{"formula": "Zn2GaTa2O8", "sg": "P-1", "xc": "ML-r2SCAN+U", "electron band mass [m_0]": 2.9}
{"formula": "C₂₀H₂₈CuNa₂O₂₆", "sg": "No. 12", "xc": "ML-r2SCAN+rVV10", "electron band mass [m_0]": 15.7}
{"formula": "Mg2Cd8Sb3As17", "sg": "C2", "xc": "ML-r2SCAN+rVV10", "electron band mass [m_0]": 0.259}
{"formula": "Ba₂CaHf₃O₉", "sg": "No. 123", "xc": "ML-r2SCAN+rVV10, without spin-orbit coupling, over all directions", "electron band mass [m_0]": 0.61}